Estimates, from a fitted model

Columns: ML-estimated forbidden gap [eV]; ML-estimated Young modulus [GPa]
LiCu2.55Ag0.45TiTe4 [P-43m] 1.3 40
In2(CO2)3 [R-3c] 3.8 45
CsHgS 2.0 21
CuTi1.63Sn0.37S4 0.35 90
ZrSe0.1S1.9 1.7 63
Sr0.95Sc0.05O 5.5 140
AgHg2AlTe4 0.70 41
HfZr2O6 5.2 250
Li0.16Zn0.9Ge1.1Ga0.84N3 3.1 240
MoSe1.83S0.17 1.5 80
Cu2PtS4 0.8 77
Cu1.84Tl0.16ZnSiSe4 2.1 71
Al0.61Ga0.39P 2.4 130
Mn2Tl2Se7 1.1 37
Li2MoSO6 4.1 48
CdAl3.95Ga0.05As4S 2.2 90